## PrOI(001)/Cs<sub>2</sub>PbCl<sub>6</sub>(100) junction
ML-r²SCAN+rVV10 with HSE06 band edges results
remark: 4f levels left out
valence offset (film less substrate): 0.3 eV

## ScAl<sub>3</sub>N<sub>4</sub>(010) [wurtzite (11-20)]/orthorhombic RuO<sub>2</sub>(011) junction
ML-r²SCAN+rVV10 with HSE06 band edges results
valence offset (film less substrate): -0.2 eV

## ZrOS(100)/RbSmS<sub>2</sub>(10-14) junction
ML-r²SCAN+rVV10 with HSE06 band edges results
remark: 4f levels left out
valence offset (film less substrate): -0.1 eV

## Ta<sub>2</sub>O<sub>5</sub>(111)/InP(111)B junction
ML-r²SCAN+rVV10 with HSE06 band edges results
valence offset (film less substrate): -2.9 eV

## Na<sub>3</sub>As(0001)/InP(111)A junction, fit 3
ML-r²SCAN+rVV10 with HSE06 band edges results
valence offset (film less substrate): 0.2 eV

## SnS<sub>2</sub>(0001)/BaZnF<sub>4</sub>(010) junction
ML-r²SCAN+rVV10 with HSE06 band edges results
valence offset (film less substrate): 1.8 eV

## GaS(0001)/BaHfN<sub>2</sub>(001) junction
ML-r²SCAN+rVV10 with HSE06 band edges results
valence offset (film less substrate): -1.7 eV

## C2/c CaAl4O7(110) on P3121 Te(10-10)
ML-r²SCAN+rVV10 with HSE06 band edges results
valence offset (film less substrate): -2.7 eV

## Ba<sub>5</sub>Nb<sub>4</sub>O<sub>15</sub>(0001)/FeAs<sub>2</sub>(101) junction
ML-r²SCAN+rVV10 with HSE06 band edges results
valence offset (film less substrate): -2.7 eV

## BiOBr(001)/Bi<sub>2</sub>Te<sub>3</sub>(0001) junction
ML-r²SCAN+rVV10 with HSE06 band edges results
valence offset (film less substrate): -2.4 eV

## KF(100)/Ga<sub>3</sub>PO<sub>7</sub>(11-20) junction
ML-r²SCAN+rVV10 with HSE06 band edges results
valence offset (film less substrate): -1.6 eV

## Li<sub>2</sub>CeP<sub>2</sub>(0001)/MnTe(0001) junction
ML-r²SCAN+rVV10 with HSE06 band edges results
valence offset (film less substrate): 0.3 eV

## PbTi<sub>3</sub>O<sub>7</sub>(001)/ZrSe<sub>2</sub>(0001) junction
ML-r²SCAN+rVV10 with HSE06 band edges results
valence offset (film less substrate): -0.8 eV

## BiOCl(001)/PbF<sub>4</sub>(001) junction
ML-r²SCAN+rVV10 with HSE06 band edges results
valence offset (film less substrate): 3.1 eV

## In<sub>6</sub>WO<sub>12</sub>(11-20)/HfO<sub>2</sub>(001) [Pbca] junction
ML-r²SCAN+rVV10 with HSE06 band edges results
valence offset (film less substrate): 0.7 eV

## YCuO<sub>2</sub>(11-20)/OsSb<sub>2</sub>(010) junction
ML-r²SCAN+rVV10 with HSE06 band edges results
valence offset (film less substrate): -0.8 eV

## Cmc21 SrBi2Ta2O9(110) on C2/m ZnV2O6(001)
ML-r²SCAN+rVV10 with HSE06 band edges results
valence offset (film less substrate): 0.1 eV

## P-3m1 Ag2BaS2(0001) on Amm2 BaTiO3(010)
ML-r²SCAN+rVV10 with HSE06 band edges results
valence offset (film less substrate): 1.8 eV

## AgBr(100)/Cs<sub>2</sub>SnCl<sub>6</sub>(100) junction, fit 2
ML-r²SCAN+rVV10 with HSE06 band edges results
valence offset (film less substrate): 1.7 eV

## I41/a CaWO4(001) on C2/m SrBi2O4(100)
ML-r²SCAN+rVV10 with HSE06 band edges results
valence offset (film less substrate): -2.1 eV

## Ba<sub>3</sub>P<sub>14</sub>(010)/Cu<sub>2</sub>O(110) junction, fit 2
ML-r²SCAN+rVV10 with HSE06 band edges results
valence offset (film less substrate): -0.6 eV

## CaMg<sub>2</sub>Sb<sub>2</sub>(0001)/YScO<sub>3</sub>(100) junction
ML-r²SCAN+rVV10 with HSE06 band edges results
valence offset (film less substrate): 3.7 eV

## Li<sub>2</sub>O(111)/GaGeTe(0001) junction
ML-r²SCAN+rVV10 with HSE06 band edges results
valence offset (film less substrate): -0.8 eV

## Fm-3m BaS(100) on F-43m GaAs(110)
ML-r²SCAN+rVV10 with HSE06 band edges results
valence offset (film less substrate): -1.1 eV

## Bi<sub>12</sub>GeO<sub>20</sub>(110)/4H SiC(11-20) junction
ML-r²SCAN+rVV10 with HSE06 band edges results
valence offset (film less substrate): -1.2 eV

## KCl(100)/In<sub>4</sub>Te<sub>3</sub>(010) junction
ML-r²SCAN+rVV10 with HSE06 band edges results
valence offset (film less substrate): -3.4 eV

## tetragonal GeO<sub>2</sub>(110)/Bi<sub>2</sub>Te<sub>2</sub>S(0001) junction, fit 2
ML-r²SCAN+rVV10 with HSE06 band edges results
valence offset (film less substrate): -3.6 eV

## AlInAs<sub>2</sub>(001) [zincblende (100)]/CdTe(110) junction
ML-r²SCAN+rVV10 with HSE06 band edges results
valence offset (film less substrate): 0.3 eV

## LaCuOS(001)/hexagonal Si<sub>3</sub>N<sub>4</sub>(10-10) junction
ML-r²SCAN+rVV10 with HSE06 band edges results
valence offset (film less substrate): 1.1 eV

## LiF(100)/ZrSiO<sub>4</sub>(110) junction
ML-r²SCAN+rVV10 with HSE06 band edges results
valence offset (film less substrate): -1.6 eV

## Pd<sub>3</sub>P<sub>2</sub>S<sub>8</sub>(0001)/MgCN<sub>2</sub>(11-20) junction
ML-r²SCAN+rVV10 with HSE06 band edges results
valence offset (film less substrate): -1.2 eV

## rhombohedral LaAlO<sub>3</sub>(01-12)/Na<sub>3</sub>AgO<sub>2</sub>(001) junction
ML-r²SCAN+rVV10 with HSE06 band edges results
valence offset (film less substrate): -0.8 eV